Surrogate-model predictions

cubic Sc2O3 in Ia-3, Al_Sc-Se_O pair | surrogate HSE06 | defect-pair binding energy for Al_Sc(0) + Se_O(0) → Al_Sc–Se_O(0) 0.95 eV
bixbyite In2O3 in Ia-3, N at an O site paired with an extra, interstitial Li atom | ML-predicted HSE06 | reaction energy gain for N_O(+1) + Li_i(+1) → N_O–Li_i(+2) -0.14 eV
α-Al2O3, Ga on Al's site next to Sr on Al's site | ML-HSE06 | reaction energy gain for Ga_Al(-2) + Sr_Al(-1) → Ga_Al–Sr_Al(-3) -0.48 eV
Y3Al5O12 in Ia-3d, interstitially diffusing C [+2], garnet | ML-estimated r2SCAN | activation energy for migration 1.33 eV
MoS2, interstitial Sc atom carrying total charge +3, bulk 2H | ML-predicted HSE06 | migration barrier 1.28 eV
ZrO2, Sb in interstitial configuration, q = +3, tetragonal | ML-estimated r2SCAN | rate-limiting migration barrier 1.94 eV
zinc-blende BAs, nearest-neighbor pair of a vacant As site and substitutional Al on the B sublattice | surrogate HSE06 | binding energy (positive if they attract) (Al_B(0) + v_As(0) → Al_B–v_As(0)) 1.54 eV
wurtzite AlN in P63mc, first-neighbour pair formed by interstitial Mn and a single Lu atom replacing Al | ML-predicted HSE06 (remark: shallow levels aren't counted) | transition level for +3/+2 relative to the VBM 0.69 eV
zinc-blende ZnS, Cu_i-O_i complex | estimated HSE06 | binding energy of the +1 complex 0.47 eV
monoclinic HfO2 in P21/c, one Y atom in place of a host Hf atom directly beside the N interstitial | ML-predicted HSE06 (remark: shallow levels aren't counted) | transition level above valence band (+2/+1) 1.24 eV
wurtzite GaN, nearest-neighbor pair of O on the N site and Nb at a Ga site | surrogate HSE06 | binding energy (positive if they attract) (Fermi level at mid-gap) -0.97 eV
hexagonal La2O3 in P-3m1, Cd_La-Sr_La pair | ML-predicted HSE06 | binding energy (positive if they attract) (Fermi level at the conduction band's bottom) -0.18 eV
MgO in Fm-3m, vacancy-mediated P_Mg (V_Mg partner) in the -1 charge state, rock-salt | ML-predicted HSE06 | long-range migration barrier 2.72 eV
CaF2, interstitially diffusing Si with charge -2, fluorite-type | ML-estimated r2SCAN | long-range migration barrier 1.09 eV
zinc-blende GaAs, La at a site normally held by Ga immediately neighbouring O substituting for As | ML-predicted HSE06 | defect-pair binding energy for La_Ga(0) + O_As(-1) → La_Ga–O_As(-1) 1.24 eV
orthorhombic Si2N2O, Ag_Si-As_Si pair | surrogate HSE06 | binding energy (positive if they attract) (Ag_Si(0) + As_Si(+1) → Ag_Si–As_Si(+1)) 0.55 eV